Within ML-HSE06 with spin-orbit coupling where it matters, over all directions, rhombohedral WPa2Ba4O12 (space group R3m) is found to have an electron band mass of 6.8 mₑ. Within ML-DFT (r2SCAN), triclinic Li2SrSe2 (space group P-1) is found to have a hole eff. mass of 1.00 mₑ. monoclinic Hf4B3Sb (space group C2/m) was studied in ML-DFT (r2SCAN), where its room-temperature resistivity equals 28.8 μΩ·cm. A neutral vacant barium site in orthorhombic ordered Ba1.5Sr0.5Si (space group Pmc21) (Ba-rich) was studied in ML-DFT (r2SCAN), where its formation enthalpy equals 1.87 eV. The (101) face of orthorhombic MgSrO2 (space group Pnma) was studied in ML-DFT (r2SCAN), where its ionization energy equals 3.91 eV. Within ML-hybrid DFT (HSE06), orthorhombic Ga2Ca2S5 (space group Pbca) is found to have an estimated bandgap of 3.63 eV. trigonal Ta2Mg4O9 (space group P-3c1) was studied in ML-hybrid DFT (HSE06), where its static dielectric constant κ equals 12.2. the a-SiO2/a-HfO2 interface with Y–Ti oxide interlayer (cation ratio 75:25) was studied in ML-DFT (r2SCAN) (remark: a learned potential made the glass; this method failed a lab check; the HfO2 is largely crystalline), where its V_t shift equals -0.276 V. tetragonal Mo2La3AsO12 (space group I41/a) (at 300 K) was studied in ML-DFT (r2SCAN), where its monoisotopic lattice thermal conductivity equals 1.84 W m-1 K-1. A neutral vacant barium site in cubic BaSnCd3 (space group Pm-3m) (Ba-rich) was studied in ML-DFT (r2SCAN), where its formation enthalpy equals 2.72 eV. orthorhombic ordered Ba1.5Ca2.5RaF10 (space group Pmn21) was studied in ML-DFT (r2SCAN), where its enthalpy of formation equals -3.92 eV/atom. 1L ZrSe2/TaSe2 was studied in ML-r2SCAN+rVV10 with HSE06 band edges (remark: this method failed a lab check), where its n-type Schottky barrier height equals 0.64 eV. Within ML-r2SCAN+rVV10 with HSE06 band edges, monolayer WSi2N4 on ZrN(100) (remark: this method failed a lab check) is found to have an n-type Schottky barrier height of -0.05 eV. tetragonal InNbBa2O6 (space group I4/mmm) (at 300 K) was studied in ML-r2SCAN+U, where its monoisotopic lattice thermal conductivity equals 4.8 W m-1 K-1. Within ML-DFT (r2SCAN), monoclinic CuNi2Li6N3 (space group C2/m) is found to have an elastic shear modulus of 42.6 GPa. triclinic Au2CdF12 (space group P-1) was studied in ML-r2SCAN+U and HSE06, where its electronic contribution to the dielectric constant equals 2.65. monoclinic LaSiF7 (space group P21/m) was studied in ML-DFT (r2SCAN) (remark: without LO-TO splitting), where its maximum zone-center phonon frequency (no LO-TO splitting) equals 788 cm-1. Within ML-DFT (r2SCAN), monoclinic Sn5Ag2Ca5 (space group C2/m) is found to have a ħω_p of 3.30 eV. Within ML-DFT (r2SCAN), K2Sc3SbW4O19 (space group P1) is found to have a hole eff. mass of 14.1 mₑ. hexagonal Au3Os3La2Ba (space group P-6m2) was studied in ML-DFT (r2SCAN), where its ħω_p equals 3.08 eV. Cu alloyed with Au (T = 550 K) was studied in ML-DFT (r2SCAN), where its Gibbs energy of GB segregation equals -0.33 eV. The (201) surface of BaIn4Ge2 (space group P42/mnm) was studied in ML-BEEF-vdW, on RPBE's structures, where its energy of adsorption E_ad of chlorine at the BEEF-vdW level equals -1.45 eV. the tetragonal Ta2Se(001)/cubic TiC(100) interface, coincidence cell 2 was studied in ML-r2SCAN+rVV10 (remark: this method failed a lab check), where its work of separation equals 0.61 J m⁻². orthorhombic PbBaSe2 (space group Pmm2) was studied in ML-r2SCAN+rVV10, where its estimated bandgap equals 1.43 eV. The (01-12) face of rhombohedral Pt2RhLa (space group R-3m) was studied in ML-DFT (r2SCAN), where its E_surf equals 1.58 J m⁻². Ca3MgNb4SnO15 (space group R3m) was studied in ML-hybrid DFT (HSE06) (remark: without LO-TO splitting), where its maximum zone-center phonon frequency (no LO-TO splitting) equals 898 cm-1. Within ML-DFT (r2SCAN), Ge(110) covered by LaC2 is found to have a γ_int of -0.19 J m⁻². Within ML-DFT (r2SCAN), the (221) surface of W3Si2O13 (space group P-1) is found to have an ionization energy of 8.36 eV. Within ML-DFT (r2SCAN), orthorhombic V3ZnO8 (space group Iba2) is found to have an electron band mass of 6.0 mₑ. Within ML-r2SCAN+rVV10 with HSE06 band edges, Fm-3m CdF2(110) on P4/nmm BiOF(001) is found to have a valence band offset ΔE_v (positive if lower in the substrate) of -1.46 eV. Ga on Te's site in Y3GaTe6 (space group Cmc21) was studied in ML-DD-RSH-CAM (remark: further charges may be stable), where its (+1/0) charge transition level above the VBM equals 1.11 eV. Within ML-r2SCAN+rVV10, amorphous Hf0.94Al0.06OxNy (N/(N+O) = 0.8) (remark: a learned potential made the glass) is found to have a mass per unit volume of 10.07 g/cc.